Predictions of a model fitted to DFT for known or invented materials:

Compound, Space group, System, Method, Remark, Result
monolayer MoS2 on As(01-12), -, -, ML-r²SCAN+rVV10, -, ideal work of separation (unrelaxed) 0.4 J m⁻²
LiLuMo3O8, P63mc, -, ML-r2SCAN, -, heat of formation -2.5 eV per atom
LuFeF5, No. 15, -, ML-r²SCAN+U, without LO-TO splitting, highest Γ-point phonon frequency 559 cm⁻¹
ordered Ga0.5Al0.5As, No. 160, "neutral Ga vacancy (V_{Ga}), under gallium-rich conditions", ML-r²SCAN+rVV10, -, formation energy E_f 4.1 eV
Si4H6CdN8, I41/a, "(101) surface, from the bulk band edges", ML-HSE06, -, ionization potential 6.3 eV
monolayer MoSi2N4 on Sn(100), -, -, ML-r²SCAN+rVV10, -, ideal work of separation (unrelaxed) 0.3 J m⁻²
(0001)-oriented Mg3RuPd2Sn3 surface, No. 189, -, ML-r2SCAN, -, work function 3.8 eV
SrAl2As2, No. 166, -, ML-r²SCAN+rVV10, -, electron effective mass 0.3 m₀
Hf2FeCoB7, No. 63, -, ML-r2SCAN, -, heat of formation -0.7 eV per atom
ZrTaTiV3O12, No. 102, -, ML-r²SCAN+U, -, electron effective mass 5 m₀
SrCr3O(PO4)3, No. 11, -, ML-r²SCAN+U, -, heat of formation -2.6 eV per atom
HfSn5N5, No. 12, -, ML-r2SCAN, -, ρ(300 K) 44 μΩ cm
NiVTcO7, No. 147, -, ML-r²SCAN+U, without LO-TO splitting, highest Γ-point phonon frequency 996 cm⁻¹
Rb2SnAs2O6, No. 164, -, ML-r²SCAN+rVV10, -, G 32 GPa
Ba2NiUO6, No. 225, "O vacancy (V_{O}) diffusion, ion charge: -2, path: the easiest", ML-r²SCAN on a learned potential's paths, -, activation energy for migration 0.8 eV
"Se-Al-Ge glass (27 at.% Al and 13 at.% Ge, balance Se)", -, -, an ML model of a learned potential, -, density 3.9 g cm⁻³
"SrZr0.25Hf0.75O3/LaScO3, strained to SrTiO3 (001)", -, -, an ML model of a dielectric-dependent hybrid + SOC, this method failed a lab check, Ev(SrZr0.25Hf0.75O3) - Ev(LaScO3) -0.5 eV
Sr6Zn2CdSn3S15, C2/m, -, ML-r2SCAN, -, static dielectric constant κ 18
Na2Sr2AsWO8, No. 5, -, ML-r2SCAN, -, G 47 GPa
I4_1/amd Zr9S2(001)/Pnma SrZnO2(001) contact, -, -, ML-r²SCAN+rVV10 with HSE06 band edges, this method failed a lab check, Schottky barrier height for electrons 0.4 eV
ScZrMn6, No. 25, -, ML-r2SCAN, -, incompressibility 69 GPa
"SiAlON glass (26.1 at.% Si, 13.4 at.% Al, 36.9 at.% O and 23.6 at.% N)", -, -, ML-r2SCAN, a learned potential made the glass, formation energy per atom -2.2 eV per atom
P4_2/nmc ZrO2(101)/I4/mmm SnF4(001) heterointerface, -, -, ML-r²SCAN+rVV10 with HSE06 band edges, -, Ev(ZrO2) - Ev(SnF4) 3.9 eV
Ce(001) on MoO2(100) (tugarinovite structure), -, -, ML-r²SCAN+rVV10, this method failed a lab check, work of separation 2.9 J m⁻²
amorphous SiO2/HfO2 stack with an oxide layer whose cations are 50% phosphorus and 50% holmium, -, -, ML-r2SCAN, a learned potential made the glass; this method failed a lab check; the HfO2 is largely crystalline, Vth shift -0.31 V
Fm-3m Co2MnSi(110) on I41/a CaMoO4(001), -, -, ML-r²SCAN+rVV10 with HSE06 band edges, this method failed a lab check, Schottky barrier height for electrons 0.7 eV
Rb3MnGa3O8, No. 166, -, ML-r2SCAN, -, hole effective mass mh* 2.6 m₀
film of Zn3Pd on a-HfO2, -, -, ML-r2SCAN, a learned potential made the glass; this method failed a lab check, effective work function 3.9 eV
Y6Fe4Co2Ge6C3, No. 6, -, ML-r2SCAN, -, heat of formation -0.5 eV per atom
"ZnS0.4375Te0.5625/AlAs, strained to InP (001)", -, -, ML-HSE06 + SOC, this method failed a lab check, Ec(AlAs) - Ec(ZnS0.4375Te0.5625) -0.2 eV
La4Ru12Ir3As49, R-3, -, ML-r2SCAN, -, predicted E_gap 0.1 eV
BeSiIn2N4, No. 7, -, ML-HSE06, -, predicted E_gap 2.9 eV